Estimates for ideal, clean interfaces

nickel monoaluminide (110)/palladium silicide (0001) (Fe2P structure) stack by estimated r2SCAN+rVV10 (remark: this method has passed no lab check, and failed one on pairs that react) => reversible work per unit area to separate the interface into two free surfaces 2.97 J m-2
Cmcm ZrSi2(001) on R-3m MoB2(10-11) by estimated r2SCAN+rVV10 => work per unit area to separate the interface into two free surfaces 3.74 J m-2
cubic titanium nitride (100) on cubic rhodium silicide (100) by estimated r2SCAN+rVV10 => work per unit area to separate the interface into two free surfaces 1.7 J m-2
Pnma PtSi(011) on Pnma SrZnO2(100) by estimated r2SCAN+rVV10 (remark: this method failed a lab check: work of separation) => work per unit area to separate the interface into two free surfaces 1.99 J m-2
cubic tetrairon nitride (110) on cubic PdCu3(110) by estimated r2SCAN+rVV10 => work per unit area to separate the interface into two free surfaces 4.61 J m-2
orthorhombic Ba3P4(010) on tetragonal magnesium fluoride (110) by estimated r2SCAN+rVV10 => work per unit area to separate the interface into two free surfaces 0.56 J m-2
orthorhombic strontium bismuth tantalate (100) on cubic potassium magnesium fluoride (100) by estimated r2SCAN+rVV10 => work per unit area to separate the interface into two free surfaces 0.96 J m-2
hexagonal YCu5(10-10) on hexagonal Ta2AlC(0001) by estimated r2SCAN+rVV10 => work per unit area to separate the interface into two free surfaces 3.86 J m-2